crystal	symmetry	method	remark	result
HgCd7S8	F-43m	ML-r²SCAN+rVV10	-	θ_D (from mean phonon frequency) 326 K
monoclinic CuAl(10-1)/trigonal La2O2Se(0001) interface	-	ML-r²SCAN+rVV10 with HSE06 band edges	this method failed a lab check	E_F − E_v at the interface 2.36 eV
SrPdS2Ge2	P-3m1	ML-DFT-r2SCAN	-	bulk resistivity times mean free path along the axis where the product is largest 167 ×10⁻¹⁶ Ω m²
Sc5Mg4	I4/mmm	ML-DFT-r2SCAN	-	interconnect figure of merit ρλ 25.8 ×10⁻¹⁶ Ω m²
Rb2CuO2	I4/mmm	ML-r²SCAN+U+rVV10 and HSE06	-	electronic polarizability 10.1 Å³ per formula unit
MnSO3	R-3	ML-r²SCAN+U	-	energy offset of the next same-spin conduction band 0.01 eV
GaFeCo2P2O10	P-3m1	ML-r²SCAN+U	-	elastic stiffness C33 230 GPa
Sr3InGa	Pmmn	ML-DFT-r2SCAN	-	density 4.12 g/cm³
glassy Si0.5Mg0.41Ti0.09O0.58N0.68	-	ML-r²SCAN+rVV10	a learned potential made the glass	average cation CN 4.38
HoAs3C3	P63/mmc	ML-DFT-r2SCAN	-	hole eff. mass (c direction) 0.41 m_0
Si14H18O2	P-1	ML-r²SCAN+rVV10	-	density of states effective mass of holes 3.31 m_0
Tl2TeS2	I41md	ML-DFT-HSE06	-	refractive index (RI) 2.79